Tl₂SiTe₄ (P2₁/c, no. 14) by ML-r2SCAN+rVV10 => estimated bandgap energy 1.11 eV
amorphous Ta48Te35Zr17 oxide by ML-r²SCAN (remark: a learned potential made the glass) => total dielectric constant (electronic + ionic) 19.7
ML PdSe₂ contacted by NbC(100) by ML-r2SCAN+rVV10 => ideal work of separation (unrelaxed) 1.24 J/m^2
K₂RuBr₂Cl₂F₂ (P-1, no. 2) by ML-r²SCAN => estimated bandgap energy 0.68 eV
GeAuAl₂ (I4/mmm, no. 139) by ML-r²SCAN => enthalpy of formation -0.09 eV per atom
non-crystalline S₄₅Se₂₉Si₁₅Ge₁₁ by ML-r2SCAN with HSE06's shift (remark: a learned potential made the glass; this method failed a lab check) => estimated band gap energy by the Tauc method 2.14 eV
cubic SrTiO₃(100)/cubic BaSnO₃(110) heterojunction, fit 4 by ML-r2SCAN+rVV10 with HSE06 band edges => band offset VBM(SrTiO₃) − VBM(BaSnO₃) 0.59 eV
K4Mo2O6S2·3H2O (C2/c) by ML-r²SCAN => estimated bandgap energy 3.60 eV
Co(0001) on NaF(001) (rock salt structure) by ML-r2SCAN+rVV10 with HSE06 band edges => Φ_Bn 4.14 eV
ML WS₂ contacted by Nb₂CS₂ by ML-r2SCAN+rVV10 with HSE06 band edges (remark: this method failed a lab check) => Φ_Bn 1.76 eV
lithium nickel nitride Li₅Ni₃N₃ (P-62m, no. 189), (10-10) surface plane by ML-r²SCAN => surface energy γ 0.67 J/m^2
Rh₃Zn₂Bi intermetallic (P-3m1, no. 164), (11-20) surface plane by ML-RPBE => RPBE ΔE_ads(*Cl) -0.66 eV
Cu₅O₂(VO₄)₂ (010) (P-1, no. 2), from the bulk band edges by ML-r²SCAN => VBM depth below vacuum 6.50 eV
ZrSi₇O₁₆ (P4, no. 75) by ML-r²SCAN => electronic dielectric constant 2.37
Cu2W2O7 (P-1) by ML-r²SCAN => incompressibility 65 GPa
Bi(ClO₃)₃·2H₂O (P2₁2₁2₁, no. 19) by ML-r2SCAN+rVV10 => hole effective mass 9.9 m₀
Ca₂FeGa₂Si₃O₁₂F (P2₁/m, no. 11) by ML-r2SCAN, without spin-orbit coupling, over all directions => electron band mass 37 m₀
non-crystalline Si₅₁Se₂₅Te₂₄ by ML-r2SCAN+rVV10 (remark: a learned potential made the glass) => mass per unit volume 3.63 g/cm³
WB₂ contact on CdZnTe₂(001) by ML-r²SCAN => specific interface energy γ_i 1.79 J/m^2
amorphous Hf85Fe15 oxide by ML-r2SCAN+rVV10 (remark: a learned potential made the glass) => formation energy per atom -3.53 eV per atom
strontium ruthenium hydride Sr₂RuH₆ (Fm-3m, no. 225) by ML-HSE => electronic dielectric constant 3.88
non-crystalline Sc₅₄Se₃₂Sb₁₄ by an ML model of a learned potential => density (d) 4.26 g/cm³
amorphous Ta66Si22Zr12 oxide by ML-r2SCAN+rVV10 (remark: a learned potential made the glass) => Young's modulus 86 GPa
WSeS (Pc), Se and S on each other's sites, charge: 0 by ML-r2SCAN+rVV10 => swap energy ΔE_swap for two nearby atoms -0.01 eV
Li₃Rh intermetallic (P6₃/mmc, no. 194) by ML-r²SCAN => incompressibility 42.6 GPa
cobalt beryllium boride Co₂Be₆B (P-62m, no. 189), (10-12) surface plane by ML-r²SCAN => electron work function 4.57 eV
orthorhombic perovskite-type NaTaO₃(010) covered by CuZn(110) by ML-r2SCAN+rVV10 (remark: this method failed a lab check) => work of separation 0.59 J/m^2
SrMg₁₀Rh₂W₃O₂₃ (P-1, no. 2) by ML-r²SCAN => enthalpy of formation -2.55 eV per atom
K₄Cu₃O₂(BO₃) (P1, no. 1) by ML-r²SCAN => electronic dielectric constant 3.07
Cs4SnS4 (P-43n) by ML-r2SCAN+rVV10 => modulus of rigidity 6.6 GPa
Pa-3 SrN2O6(110) on F-43m BAs(110) by ML-r2SCAN+rVV10 with HSE06 band edges => band offset VBM(SrN₂O₆) − VBM(BAs) -4.60 eV
Zr2Rh on c-BN(110) by ML-r2SCAN with HSE06 band edges (remark: this method failed a lab check) => Φ_Bn 3.22 eV